Machine-learning estimates, not calculations

* PtGe (101)/W2C (101) interface: ML-predicted r²SCAN+rVV10 interface separation energy 3.65 J/m²
* Cmcm LaRh(010) on Fd-3m ZnCr2O4(110): ML-predicted r²SCAN+rVV10 (remark: this method failed a lab check: work of separation) interface separation energy 2.11 J/m²
* Sc5Ge3 (10-10)/Zr5Si3 (10-11) interface: ML-predicted r²SCAN+rVV10 interface separation energy 3 J/m²
* V (110) on a C (111) (diamond type) substrate: ML-predicted r²SCAN+rVV10 (remark: this method failed its lab check) work of interfacial separation per unit area 3.45 J/m²
* LaSe (100)/Cu2ZnSiS4 (010) interface: ML-predicted r²SCAN+rVV10 (remark: this method failed a lab check: work of separation) interface separation energy 0.72 J/m²
* Cu3Al (021)/TiAlN2 (110) [rock salt (100)] interface: ML-predicted r²SCAN+rVV10 interface separation energy 1.61 J/m²
* Ca (110)/Si (110) interface: ML-predicted r²SCAN+rVV10 (remark: this method failed a lab check: work of separation) interface separation energy 2.91 J/m²
* P63/mcm Sc5Ge3(10-10) on Pm-3m TaIr3(100): ML-predicted r²SCAN+rVV10 interface separation energy 4.77 J/m²
* TiSi (110)/Mg2Ge (110) interface: ML-predicted r²SCAN+rVV10 (remark: this method failed a lab check: work of separation) interface separation energy 1.62 J/m²
* LuPd (110)/SrUO4 (01-12) interface: ML-predicted r²SCAN+rVV10 (remark: this method failed a lab check: work of separation) interface separation energy 2.38 J/m²
* FeSi (110)/TaRuSb (110) interface: ML-predicted r²SCAN+rVV10 interface separation energy 4.36 J/m²
* La (001) on a K-terminated cubic perovskite-type KMgF3 (001) substrate: ML-predicted r²SCAN+rVV10 (remark: this method failed a lab check: a work of adhesion's change between two substrates) work of interfacial separation per unit area 0.41 J/m²
* NbSi2 (10-10)/YB12 (110) interface: ML-predicted r²SCAN+rVV10 interface separation energy 3.45 J/m²
* Sb2S3 (101)/MnSe (100) interface: ML-predicted r²SCAN+rVV10 interface separation energy 0.6 J/m²
* CoSi2 (110)/VIr3 (111) interface: ML-predicted r²SCAN+rVV10 interface separation energy 4.69 J/m²
* CaAgAs (10-10)/Bi2O2Se (101) interface: ML-predicted r²SCAN+rVV10 interface separation energy 1 J/m²
* Hf (0001)/SrCl2 (110) interface: ML-predicted r²SCAN+rVV10 (remark: this method failed a lab check: work of separation) interface separation energy 0.76 J/m²
* BiTi8O7 (010)/cubic La (100) interface: ML-predicted r²SCAN+rVV10 interface separation energy 2.3 J/m²
* Tc (0001)/NdGa2 (10-11) interface: ML-predicted r²SCAN+rVV10 interface separation energy 3.38 J/m²
* Hf2Si (001)/TiSe (10-10) interface: ML-predicted r²SCAN+rVV10 interface separation energy 2.83 J/m²
* PtGe2 (101)/ScPd3 (100) interface: ML-predicted r²SCAN+rVV10 interface separation energy 3.05 J/m²
* NbIr (100)/Hf3Te2 (001) interface: ML-predicted r²SCAN+rVV10 interface separation energy 2.06 J/m²
* Sc5Si3 (0001)/YSF (0001) interface: ML-predicted r²SCAN+rVV10 (remark: this method failed a lab check: work of separation) interface separation energy 1.6 J/m²
* TiSi2 (001) [Fddd]/CdTe (111)B interface: ML-predicted r²SCAN+rVV10 (remark: this method failed a lab check: work of separation) interface separation energy 1.24 J/m²